Output of a DFT surrogate.

ML-r2SCAN meta-GGA gives MgFe15BPd7 (Pm, no. 6) an intrinsic resistivity at 300 K of 19.2 uOhm cm.
ML-DFT (PBEsol) gives ScNi2Cu3 (P6/mmm, no. 191) an intrinsic resistivity at 300 K of 10.0 uOhm cm.
ML-DFT (PBEsol) gives CrBe (Cmcm, no. 63) an intrinsic resistivity at 300 K of 41.1 uOhm cm.
ML-r2SCAN meta-GGA predicts that AlCo2 (Cmc21) has an intrinsic resistivity at 300 K of 18.7 uOhm cm.
ML-DFT (PBEsol) predicts that MnCu5 (P-62m, no. 189) has an intrinsic resistivity at 300 K of 5.9 uOhm cm.
ML-DFT (PBEsol) predicts that Ni2RuSe4 (P-1, no. 2) has an intrinsic resistivity at 300 K of 61 uOhm cm.
ML-DFT (PBEsol) predicts that Mo3N (P6322, no. 182) has an intrinsic resistivity at 300 K of 44.5 uOhm cm.
ML-r2SCAN meta-GGA gives La4Fe4Si3P (P63/mmc, no. 194) an intrinsic resistivity at 300 K of 162 uOhm cm.